# A fitted model's guesses for materials that may not exist

ML-r2SCAN with hybrid band edges run on a-La0.8Nd0.2O1.5/4H-SiC (remark: a learned potential made the glass; this method failed a lab check; 4f levels left out) finished: electron barrier height = -0.01 eV
ML-DFT-HSE06 run on Ag2BiCl5 (C2/c) finished: estimated electronic band gap = 3.19 eV
ML-r2SCAN with HSE06 band edges run on Mg3Al14O24 (Cm), Cu on Al's site, in the growth that favours it most (remark: further charges may be stable) finished: defect formation energy at mid-gap = 0.41 eV
ML-r2SCAN with HSE06 band edges run on NiZn on top of 6H-SiC (0001) (remark: this method failed a lab check) finished: Schottky barrier height for electrons = 1.13 eV